Estimates, from a fitted model

Columns: ML-estimated volume per atom [Å³]; ML-estimated Young's modulus [gigapascals]; ML-estimated melting point T_m [K]
BaNdGe2S6: 24.2, 55, 1300
VCu2Si: 12.48, 172, 1400
LiMnGaAs2: 19.94, 74, 1200
Mn4SiSBr2O7: 15.38, 69, 1400
trigonal CsTbMo2O8 (P-3m1): 18.44, 45.1, 1500
SrNa4V2Ni2O10: 12.78, 93, 1400
Ca2NbRhO6: 11.63, 213, 2200
Ca2LaTaCu2O8: 12.31, 195, 1800